# Machine-learning estimates for materials that may not exist

When Ba2TiS4 (space group I4/mmm) is calculated with ML-r2SCAN and r2SCAN+rVV10, the static dielectric constant is 54.7.